Surrogate-model predictions

We ran surrogate HSE on Nb on Si's site next to interstitial Na in β-Si3N4 (P63/m) (remark: shallow levels aren't counted) and found that its charge-state transition level (2+/+) referenced to the VBM is 2.47 eV.

When the vacancy–Si complex (V_F–Si_Ca) in fluorite CaF2 is calculated with ML-estimated HSE (remark: shallow levels aren't counted), the charge-state transition level (+/0) referenced to the VBM is 7.35 eV.

When P on Ge's site next to interstitial Be in alpha-quartz GeO2 (P3121) is calculated with ML-HSE (remark: shallow levels aren't counted), the charge-state transition level (3+/+) referenced to the VBM is 3.11 eV.

When the Sc–Mg complex (Sc_Al–Mg_Al) in 2H-AlN is calculated with ML-estimated HSE (remark: shallow levels aren't counted), the charge-state transition level (0/−) referenced to the VBM is 0.72 eV.

We ran ML-predicted HSE on the Lu–Al complex (Lu_Hf–Al_Hf) in orthorhombic HfO2 (Pca21) (remark: shallow levels aren't counted) and found that its charge-state transition level (2+/+) referenced to the VBM is 0.39 eV.

We ran estimated HSE on the vanadium interstitial next to the Cu interstitial in alpha-quartz SiO2 (P3221) (remark: shallow levels aren't counted) and found that its charge-state transition level (2+/+) referenced to the VBM is 3.61 eV.

We ran estimated HSE on the Ni–Cl complex (Ni_i–Cl_O) in sinoite (Si2N2O) (remark: shallow levels aren't counted) and found that its charge-state transition level (2+/+) referenced to the VBM is 1.33 eV.

When the F–Li complex (F_i–Li_Zr) in monoclinic ZrO2 is calculated with ML-estimated HSE (remark: shallow levels aren't counted), the charge-state transition level (2−/4−) referenced to the VBM is 2.44 eV.

When the Sr–Ag complex (Sr_Ga–Ag_Ga) in monoclinic Ga2O3 is calculated with estimated HSE (remark: shallow levels aren't counted), the charge-state transition level (0/−) referenced to the VBM is 1.14 eV.

When the Ni–Cl complex (Ni_i–Cl_C) in 4H-SiC is calculated with ML-predicted HSE (remark: shallow levels aren't counted), the charge-state transition level (+/0) referenced to the VBM is 2.56 eV.

We ran ML-predicted HSE on the F–C complex (F_i–C_i) in cubic C (Fd-3m) (remark: shallow levels aren't counted) and found that its charge-state transition level (−/2−) referenced to the VBM is 5.14 eV.

When the Cr–Na complex (Cr_i–Na_Zn) in B4 ZnO is calculated with ML-estimated HSE (remark: shallow levels aren't counted), the charge-state transition level (2+/+) referenced to the VBM is 1.1 eV.

We ran surrogate HSE on the Sc–Ca complex (Sc_Sn–Ca_Sn) in cassiterite (SnO2) (remark: shallow levels aren't counted) and found that its charge-state transition level (−/2−) referenced to the VBM is 1.53 eV.

We ran estimated HSE on the S–Br complex (S_O–Br_O) in bixbyite In2O3 (remark: shallow levels aren't counted) and found that its charge-state transition level (5+/3+) referenced to the VBM is 0.54 eV.

We ran estimated HSE on the vanadium interstitial next to the Mn interstitial in cubic Sc2O3 (Ia-3) (remark: shallow levels aren't counted) and found that its charge-state transition level (−/2−) referenced to the VBM is 5.51 eV.

We ran ML-estimated HSE on the Sr–In complex (Sr_Si–In_Si) in zinc-blende Si0.5Ge0.5 (ordered arrangement of the alloy atoms) (remark: shallow levels aren't counted) and found that its charge-state transition level (2−/3−) referenced to the VBM is 1.06 eV.

We ran ML-HSE on the Mg–La complex (Mg_Zr–La_Zr) in monoclinic ordered Hf0.5Zr0.5O2 (Pc) (ordered arrangement of the alloy atoms) (remark: shallow levels aren't counted) and found that its charge-state transition level (2+/+) referenced to the VBM is 0.4 eV.

We ran ML-predicted HSE on the Si–Be complex (Si_Al–Be_Al) in alpha-Al2O3 (R-3c) (remark: shallow levels aren't counted) and found that its charge-state transition level (+/0) referenced to the VBM is 0.78 eV.

When the Sc–S complex (Sc_Y–S_O) in C-type Y2O3 is calculated with ML-predicted HSE (remark: shallow levels aren't counted), the charge-state transition level (4+/2+) referenced to the VBM is 1.09 eV.

We ran ML-predicted HSE on the Ni–Zn complex (Ni_i–Zn_Ge) in Ge-I (remark: shallow levels aren't counted) and found that its charge-state transition level (0/−) referenced to the VBM is 0.04 eV.

When Mn on Si's site next to Nb on Si's site in HfSiO4 (I41/amd) is calculated with ML-predicted HSE (remark: shallow levels aren't counted), the charge-state transition level (+/0) referenced to the VBM is 2.63 eV.

We ran ML-HSE on the N–Ge complex (N_O–Ge_Sn) in tetragonal SnO (remark: shallow levels aren't counted) and found that its charge-state transition level (0/−) referenced to the VBM is 0.21 eV.

We ran ML-predicted HSE on the Sb–Ge complex (Sb_Al–Ge_Al) in rhombohedral perovskite LaAlO3 (remark: shallow levels aren't counted) and found that its charge-state transition level (0/−) referenced to the VBM is 5.29 eV.

We ran ML-HSE on the Se–Ag complex (Se_Si–Ag_Si) in diamond cubic Si (remark: shallow levels aren't counted) and found that its charge-state transition level (+/0) referenced to the VBM is 0.42 eV.